# Machine-learning estimates for known or invented materials (not calculations)

ML-r²SCAN+rVV10 shifted to the HSE06 gap run on W2O11P2 (P4_2/m, no. 84) finished: direct absorption at 589 nm = 0.0 per μm
ML-r²SCAN+rVV10 shifted to the HSE06 gap run on BaTlO2Br (Cmcm, no. 63) finished: direct absorption at 589 nm = 0.0 per μm
ML-r²SCAN+rVV10 shifted to the HSE06 gap run on Rb2TlIrCl6 (Fm-3m) finished: direct absorption at 589 nm = 0.0 per μm
ML-r²SCAN shifted to the HSE06 gap with spin–orbit coupling run on BiAgTeSeO8 (R-3, no. 148) finished: direct absorption at 589 nm = 0.0 per μm
ML-r²SCAN+U shifted to the HSE06 gap run on MoAcO4 (C2/c, no. 15) finished: direct absorption at 589 nm = 0.2 per μm
ML-r²SCAN shifted to the HSE06 gap run on Sr6N3H2Cl (P-3m1, no. 164) finished: direct absorption at 589 nm = 0.0 per μm
ML-r²SCAN shifted to the HSE06 gap run on In8Cu7NaS16 (I-4, no. 82) finished: direct absorption at 589 nm = 7.1 per μm
ML-r²SCAN+rVV10 shifted to the HSE06 gap run on C6H10AuCl (Pnma) finished: direct absorption at 589 nm = 0.0 per μm
ML-r²SCAN+U shifted to the HSE06 gap run on Mg2SiO3F (P4/nmm, no. 129) finished: direct absorption at 589 nm = 0.1 per μm
ML-r²SCAN shifted to the HSE06 gap run on BiCaF7 (P2_1/m, no. 11) finished: direct absorption at 589 nm = 0.0 per μm
ML-r²SCAN+U shifted to the HSE06 gap run on Fe2KAs4O13 (R-3, no. 148) finished: direct absorption at 589 nm = 0.0 per μm
ML-r²SCAN+rVV10 shifted to the HSE06 gap run on CsSrBrCl2 (P4/mmm) finished: direct absorption at 589 nm = 0.0 per μm
ML-r²SCAN+rVV10 shifted to the HSE06 gap run on Hg3H2As2O8 (C2/c, no. 15) finished: direct absorption at 589 nm = 0.0 per μm
ML-r²SCAN+rVV10 shifted to the HSE06 gap run on C11H11CaNO7 (P-1) finished: direct absorption at 589 nm = 0.0 per μm
ML-r²SCAN shifted to the HSE06 gap run on Cu3MgSr2Se6O18 (Pc, no. 7) finished: direct absorption at 589 nm = 0.0 per μm
ML-r²SCAN+rVV10 shifted to the HSE06 gap run on TaCN3 (C2/m, no. 12) finished: direct absorption at 589 nm = 0.1 per μm
ML-r²SCAN+rVV10 shifted to the HSE06 gap run on Cu4Se3SO12 (P2_1/c, no. 14) finished: direct absorption at 589 nm = 0.0 per μm
ML-r²SCAN shifted to the HSE06 gap run on NaAcTe2O8 (I-4) finished: direct absorption at 589 nm = 0.0 per μm
ML-r²SCAN+U shifted to the HSE06 gap run on Ba2Cu2PtO6 (Cm) finished: direct absorption at 589 nm = 0.0 per μm
ML-r²SCAN shifted to the HSE06 gap with spin–orbit coupling run on ScBiCl6 (C2, no. 5) finished: direct absorption at 589 nm = 0.0 per μm
ML-r²SCAN+rVV10 shifted to the HSE06 gap run on MgSr7As4Br4 (Pm, no. 6) finished: direct absorption at 589 nm = 0.5 per μm
ML-r²SCAN shifted to the HSE06 gap run on PbS2 (I4_1/amd, no. 141) finished: direct absorption at 589 nm = 16.2 per μm
ML-r²SCAN+rVV10 shifted to the HSE06 gap run on Ra2NF (P21/m) finished: direct absorption at 589 nm = 1.3 per μm
ML-r²SCAN shifted to the HSE06 gap run on PdTcSr3Ba2O11 (Pc, no. 7) finished: direct absorption at 589 nm = 9.6 per μm
ML-r²SCAN+U shifted to the HSE06 gap run on CoAgAs2O7 (P2_1/c, no. 14) finished: direct absorption at 589 nm = 0.0 per μm
ML-r²SCAN shifted to the HSE06 gap run on VK3F8 (P6_3mc, no. 186) finished: direct absorption at 589 nm = 0.0 per μm
ML-r²SCAN shifted to the HSE06 gap run on Ca2Ge5N8 (P2_1, no. 4) finished: direct absorption at 589 nm = 0.0 per μm
ML-r²SCAN+rVV10 shifted to the HSE06 gap run on SnLi2SiCl6 (R3, no. 146) finished: direct absorption at 589 nm = 0.0 per μm
ML-r²SCAN+U shifted to the HSE06 gap run on AlRbF4 (P-1, no. 2) finished: direct absorption at 589 nm = 0.0 per μm
ML-r²SCAN shifted to the HSE06 gap run on CsV2O4(ClO3)3 (Ima2) finished: direct absorption at 589 nm = 0.0 per μm
ML-r²SCAN shifted to the HSE06 gap run on Ga4Rb3KP4H4 (P3m1, no. 156) finished: direct absorption at 589 nm = 0.1 per μm
ML-r²SCAN+U+rVV10 shifted to the HSE06 gap run on Zr2Br3Cl3 (Pm, no. 6) finished: direct absorption at 589 nm = 11.9 per μm